Machine-learning estimates, not calculations

## Pmc21 AlGaN2(100) [wurtzite (11-20)] on R-3c Fe2O3(01-12)
ML-estimated r2SCAN+rVV10 results
work of separation: 3.5 J/m²

## cubic RuAl(111) with a fcc Pb(111) overlayer
ML-estimated r2SCAN+rVV10 results
work of separation: 2.9 J/m²

## orthorhombic K₂PtS₂(011) with a tetragonal Sn(100) overlayer
ML-estimated r2SCAN+rVV10 results
remark: this method failed a lab check: work of separation
work of separation: 0.4 J/m²

## monoclinic TaON(100) with a tetragonal Sn(101) overlayer
ML-estimated r2SCAN+rVV10 results
remark: this method failed a lab check: work of separation
work of separation: 0.7 J/m²

## F-43m VFeSb(110) on Fm-3m K2PtCl6(110)
ML-estimated r2SCAN+rVV10 results
work of separation: 1.5 J/m²

## tetragonal Ta₅Ge₃(110) with a hexagonal V₂AlC(0001) overlayer
ML-estimated r2SCAN+rVV10 results
work of separation: 5.2 J/m²

## Pm-3m TiRe(110) on R-3m B6O(01-12)
ML-estimated r2SCAN+rVV10 results
remark: this method failed a lab check: work of separation
work of separation: 4.5 J/m²

## cubic Si(100) with a fcc Rh(100) overlayer
ML-estimated r2SCAN+rVV10 results
remark: this method failed a lab check: work of separation
work of separation: 5.7 J/m²

## interface between Ga(010) and Hf-terminated HfB₂(0001)
ML-estimated r2SCAN+rVV10 results
remark: this method has passed no lab check, and failed one on pairs that react
work of separation: 3.7 J/m²

## R-3m KNdS2(0001) on P-3m1 CaMg2Bi2(10-11)
ML-estimated r2SCAN+rVV10 results
work of separation: 0.3 J/m²

## C2/c NdNbO4(010) on F-43m ZnS(110)
ML-estimated r2SCAN+rVV10 results
work of separation: 0.6 J/m²

## cubic CdSe(100) with a cubic PbS(100) overlayer
ML-estimated r2SCAN+rVV10 results
work of separation: 0.6 J/m²

## cubic HfN(100) with a rhombohedral PdCoO₂(011̄5) overlayer
ML-estimated r2SCAN+rVV10 results
work of separation: 3.2 J/m²

## hexagonal LiO(0001) with a trigonal Ta₂C(011̄1) overlayer
ML-estimated r2SCAN+rVV10 results
remark: this method failed a lab check: work of separation
work of separation: 6.2 J/m²

## tetragonal K₂PdCl₄(111) with a tetragonal BaTiO₃(100) overlayer
ML-estimated r2SCAN+rVV10 results
work of separation: 0.4 J/m²

## P21/c ZrO2(11-1) on Aea2 Si2CN4(100)
ML-estimated r2SCAN+rVV10 results
work of separation: 1.4 J/m²